{"compound": "Ga3AlSb4", "space_group": "P-43m", "system": "Fe on Ga's site, in the growth that favours it most", "method": "ML-r²SCAN+rVV10 with HSE06 band edges", "remark": "further charges may be stable", "defect formation energy at mid-gap [eV]": 1.3}
{"compound": "cubic pyrochlore Ca2Ta2O7", "system": "interstitial hydrogen atom (H(i))", "method": "an ML model of the study of a defect (r²SCAN, against HSE06's band edges)", "remark": "further charges may be stable", "defect formation energy E_f (EF at midgap, most favorable chemical potentials) [eV]": 0.6}
{"compound": "PbGeTe2", "space_group": "Pm", "system": "interstitial Al", "method": "an ML model of the study of a defect (r²SCAN+rVV10, against HSE06's band edges)", "remark": "further charges may be stable", "defect formation energy E_f (EF at midgap, most favorable chemical potentials) [eV]": 2.0}
{"compound": "GaAl7O12", "space_group": "R-3, #148", "system": "chromium substituting for gallium (CrGa)", "method": "an ML model of the study of a defect (r²SCAN, against HSE06's band edges, with one trapped carrier's self-interaction removed)", "remark": "further charges may be stable", "defect formation energy E_f (EF at midgap, most favorable chemical potentials) [eV]": 0.0}
{"compound": "orthorhombic perovskite KCaF3", "system": "lithium substituting for calcium (LiCa), growth conditions most conducive to defect formation", "method": "ML-r²SCAN with HSE06 band edges", "remark": "further charges may be stable", "defect formation energy at mid-gap [eV]": -1.2}
{"compound": "BaGe4O9", "space_group": "P321, #150", "system": "fluorine substituting for oxygen (FO), growth conditions most conducive to defect formation", "method": "ML-r²SCAN with HSE06 band edges", "remark": "further charges may be stable", "defect formation energy at mid-gap [eV]": 0.0}
{"compound": "Hf3Cd3B2N8", "space_group": "Pnnm, #58", "system": "iridium substituting for nitrogen (IrN), growth conditions most conducive to defect formation", "method": "ML-r²SCAN with HSE06 band edges", "remark": "further charges may be stable", "defect formation energy at mid-gap [eV]": 4.2}
{"compound": "NaLi2Sb", "space_group": "Fm-3m, #225", "system": "sodium-on-lithium antisite defect (NaLi), growth conditions most conducive to defect formation", "method": "ML-r²SCAN+rVV10 with HSE06 band edges", "remark": "further charges may be stable", "defect formation energy at mid-gap [eV]": 0.0}
{"compound": "K2GeF6", "space_group": "P-3m1, #164", "system": "barium substituting for potassium (BaK), growth conditions most conducive to defect formation", "method": "ML-r²SCAN with HSE06 band edges", "remark": "further charges may be stable", "defect formation energy at mid-gap [eV]": -0.9}
{"compound": "CdTe", "space_group": "Pnma", "system": "Te on Cd's site, in the growth that favours it most", "method": "ML-r²SCAN+rVV10 with HSE06 band edges", "remark": "further charges may be stable", "defect formation energy at mid-gap [eV]": 1.2}
{"compound": "Lu2W3O12", "space_group": "R-3c, #167", "system": "interstitial hafnium atom (Hf(i))", "method": "an ML model of the study of a defect (r²SCAN, against HSE06's band edges)", "remark": "further charges may be stable", "defect formation energy E_f (EF at midgap, most favorable chemical potentials) [eV]": 3.2}
{"compound": "YOF", "space_group": "P4/nmm, #129", "system": "zirconium substituting for yttrium (ZrY)", "method": "an ML model of the study of a defect (r²SCAN, against HSE06's band edges, with one trapped carrier's self-interaction removed)", "remark": "further charges may be stable", "defect formation energy E_f (EF at midgap, most favorable chemical potentials) [eV]": -0.4}
{"compound": "BiCuO2", "space_group": "P2_1/m, #11", "system": "chlorine substituting for oxygen (ClO), growth conditions most conducive to defect formation", "method": "ML-r²SCAN+rVV10 with HSE06 band edges", "remark": "further charges may be stable", "defect formation energy at mid-gap [eV]": 1.7}
{"compound": "YCuOSe", "space_group": "P4/nmm", "system": "Hf on Y's site, in the growth that favours it most", "method": "ML-r²SCAN with HSE06 band edges", "remark": "further charges may be stable", "defect formation energy at mid-gap [eV]": 1.0}
{"compound": "MnScAlS4", "space_group": "Imma", "system": "Pt on Al's site, in the growth that favours it most", "method": "ML-r²SCAN+rVV10 with HSE06 band edges", "remark": "further charges may be stable", "defect formation energy at mid-gap [eV]": 1.6}
{"compound": "Ca3BiN3", "space_group": "P6_3/m, #176", "system": "bismuth-on-calcium antisite defect (BiCa), growth conditions most conducive to defect formation", "method": "ML-r²SCAN with HSE06 band edges", "remark": "further charges may be stable", "defect formation energy at mid-gap [eV]": 1.3}
{"compound": "BeZnTe2", "space_group": "R3m, #160", "system": "interstitial hydrogen atom (H(i))", "method": "an ML model of the study of a defect (r²SCAN, against HSE06's band edges)", "remark": "further charges may be stable", "defect formation energy E_f (EF at midgap, most favorable chemical potentials) [eV]": 1.5}
{"compound": "ZrS3", "space_group": "Cmcm, #63", "system": "oxygen substituting for sulfur (OS), growth conditions most conducive to defect formation", "method": "ML-r²SCAN+rVV10 with HSE06 band edges", "remark": "further charges may be stable", "defect formation energy at mid-gap [eV]": 1.2}
{"compound": "Ga2ZrO5", "space_group": "C2/c, #15", "system": "tellurium substituting for oxygen (TeO), growth conditions most conducive to defect formation", "method": "ML-r²SCAN with HSE06 band edges", "remark": "further charges may be stable", "defect formation energy at mid-gap [eV]": 2.7}
{"compound": "LuBiO3", "space_group": "Pnma", "system": "Hf on Lu's site, in the growth that favours it most", "method": "ML-r²SCAN with HSE06 band edges", "remark": "further charges may be stable", "defect formation energy at mid-gap [eV]": 0.5}
{"compound": "PtIn6Ge2O9", "space_group": "Fm-3m, #225", "system": "antimony substituting for germanium (SbGe), growth conditions most conducive to defect formation", "method": "ML-r²SCAN with HSE06 band edges", "remark": "further charges may be stable", "defect formation energy at mid-gap [eV]": 2.3}
{"compound": "In2TeSe2", "space_group": "R3m, #160", "system": "interstitial selenium (Se(i)), growth conditions most conducive to defect formation", "method": "ML-r²SCAN+rVV10 with HSE06 band edges", "remark": "further charges may be stable", "defect formation energy at mid-gap [eV]": 1.1}
{"compound": "Sr4Sb2O", "space_group": "I4/mmm", "system": "O on Sb's site, in the growth that favours it most", "method": "ML-r²SCAN+rVV10 with HSE06 band edges", "remark": "further charges may be stable", "defect formation energy at mid-gap [eV]": 1.8}
{"compound": "Al2S3", "space_group": "Imm2", "system": "Al on S's site, in the growth that favours it most", "method": "ML-r²SCAN with HSE06 band edges", "remark": "further charges may be stable", "defect formation energy at mid-gap [eV]": 2.8}
{"compound": "Ti3Ni4Bi4", "space_group": "I-42m, #121", "system": "aluminum substituting for nickel (AlNi), growth conditions most conducive to defect formation", "method": "ML-r²SCAN with HSE06 band edges", "remark": "further charges may be stable", "defect formation energy at mid-gap [eV]": 2.1}
{"compound": "BaCuScTe2Se", "space_group": "Cmcm, #63", "system": "fluorine substituting for selenium (FSe), growth conditions most conducive to defect formation", "method": "ML-r²SCAN+rVV10 with HSE06 band edges", "remark": "further charges may be stable", "defect formation energy at mid-gap [eV]": 1.7}
{"compound": "GeLa2Te4", "space_group": "Pccn, #56", "system": "vacancy on the tellurium sublattice (VTe), growth conditions most conducive to defect formation", "method": "ML-r²SCAN+rVV10 with HSE06 band edges", "remark": "further charges may be stable", "defect formation energy at mid-gap [eV]": 1.8}
{"compound": "C6O2F4", "space_group": "P2_1/c, #14", "system": "sulfur substituting for fluorine (SF)", "method": "an ML model of the study of a defect (r²SCAN+rVV10, against HSE06's band edges)", "remark": "further charges may be stable", "defect formation energy E_f (EF at midgap, most favorable chemical potentials) [eV]": 1.4}
{"compound": "Sc2Si2O7", "space_group": "C2/m, #12", "system": "fluorine substituting for oxygen (FO), growth conditions most conducive to defect formation", "method": "ML-r²SCAN with HSE06 band edges", "remark": "further charges may be stable", "defect formation energy at mid-gap [eV]": -0.1}
{"compound": "Cd4Te3S", "space_group": "Pmn21", "system": "S on Cd's site, in the growth that favours it most", "method": "ML-r²SCAN+rVV10 with HSE06 band edges", "remark": "further charges may be stable", "defect formation energy at mid-gap [eV]": 2.2}
{"compound": "TiS2", "space_group": "R-3m, #166", "system": "gallium substituting for titanium (GaTi), growth conditions most conducive to defect formation", "method": "ML-r²SCAN+rVV10 with HSE06 band edges", "remark": "further charges may be stable", "defect formation energy at mid-gap [eV]": 1.1}
{"compound": "Ba2ErBiO6", "space_group": "C2/m, #12", "system": "carbon substituting for bismuth (CBi)", "method": "an ML model of the study of a defect (r²SCAN, against HSE06's band edges, with one trapped carrier's self-interaction removed)", "remark": "further charges may be stable", "defect formation energy E_f (EF at midgap, most favorable chemical potentials) [eV]": 2.8}